Machine-learning estimates for known or invented materials:

[ML-r²SCAN] CuPd [P4/mmm], neutral Cu monovacancy (V_Cu), Cu-rich: change of net moment = 0.01 μB
[ML-r²SCAN] LiDyO2 [Pnma], at 300 K: median lifetime (heat carriers) = 14.9 ps
[ML-r²SCAN] CaIrZn₃ [P4/nmm]: reflectance (550 nm) = 57.5 %
[ML-r²SCAN] Th₂CuPd₃ [P6/mmm]: volume = 20.5 Å³ per atom
[ML-r²SCAN] Ca4Co3Si4NiGe8 [P4mm]: cohesive energy with spin-orbit coupling = 4.20 eV/atom
[ML-r²SCAN] Ca₂Ni₂Cu [Immm]: mean sound speed = 2.87 km/s
[ML-r2SCAN+rVV10] Ba₃YInS₆ [R3̄c]: bulk over shear modulus = 1.74
[ML-r²SCAN] YNiAs [R3̄m]: least unscreened plasma energy over polarisations = 2.48 eV
[ML-r²SCAN] Sc₂NiRh₃ [Cmmm]: mean interband ε2 from 800 to 2500 nm = 34.9
[ML-r2SCAN + spin-orbit coupling] YLa₃O₆ [Pca2₁]: conduction spin splitting = 0.0 meV
[ML-r2SCAN+U] Cu₂TiO₄ [I4₁/a]: elastic constant (C66) = 66.9 GPa
[ML-r²SCAN] Si2InGa5 [Immm]: interband ε2 (1.25 eV) = 66